Crystal & Space group & Functional & Static permittivity \\
\hline
C10H8Cl2N2O2 & Cc & ML-r²SCAN and r²SCAN+rVV10 & 4.12 \\
In3ScSe6 & P21/m & ML-r²SCAN and r²SCAN+rVV10 & 26.3 \\
Ta6Si2GeO21 & C2/c & ML-DFT (r2SCAN) & 23.1 \\
CrAsO4 & F-43m & ML-r²SCAN+U, with HSE06's ε∞ & 4.81 \\
CaZn3(As2O7)2 & P21/c & ML-r²SCAN+U and HSE06 & 10.0 \\
CsAuTe & I4/mmm & ML-r²SCAN and r²SCAN+rVV10 & 7.7 \\
Ba2SrF6 & C2/c & ML-DFT (r2SCAN) & 8.3 \\
Ca2FeMoO6 & P-1 & ML-r²SCAN and HSE06 & 29.0 \\